Output of a DFT surrogate for known or invented materials (not first-principles results).

With ML-HSE06 hybrid DFT, we obtain for ordered ZnInTe<sub>0.875</sub>Se<sub>0.125</sub>As in Pnma, No. 62 an estimated band gap with spin-orbit coupling of 0.90 eV.
Calculations on Ca<sub>3</sub>ZnSe<sub>4</sub> in P-43m, No. 215 with ML-r2SCAN0 yield an estimated band gap with spin-orbit coupling of 4.08 eV.